Provenance: each value below was estimated by a machine-learned model emulating the named method, and none was calculated or measured. Some random noise has been added.

Estimated pair stabilization energy (energy saved by combining two neutral defects into a neutral complex) for an extra Co atom between lattice sites and Ag substituting for Si side by side in Si (Fd-3m) (ML-HSE06): 1.4 eV.
Checked the ML-r2SCAN+rVV10 work of separation (relaxed, with the impurity staying on whichever surface gives the lower energy) for Pb(001) bonded to TaSi2(11-21) (C40 structure) with an amount of F equivalent to 1.00 ML in between (remark: this method has passed no lab check, and failed one on pairs that react) and got about 0.8 J/m2.
Going by ML-r2SCAN, the relaxed work of separation (cost per unit area of detaching the film, with the impurity on the more favourable face) for a film of NiAl(110) on WSi-ended W5Si3-type W5Si3(110) with N at 13.4 atoms per nm² at the interface (remark: not checked against measurements) should be 1.55 J/m².
With exchange and correlation described by ML-HSE06, the binding energy (drop in energy from two distant neutral defects to one neutral pair) for one F atom in place of a host Ge atom and substitutional Sr side by side in Ge (Fd-3m) is 3.7 eV.
The ML-r2SCAN prediction for the energy of segregation (dopant at the optimal interface site minus dopant in the semiconductor) of substitutional B on the Ge site at the boundary between Ge(001) and a film of WSi2 (remark: an idealized interface) is -0.65 eV.
Density functional theory with ML-HSE06 puts the incremental interstitial binding energy for germanium containing the Zn interstitial attached to a single Te4V defect (remark: all defects neutral) at 0.5 eV.
Method: ML-HSE06; property: binding energy (separated minus paired, all defects neutral); structure: Sn substituting for B adjacent to the W interstitial in BAs; value: -0.53 eV.
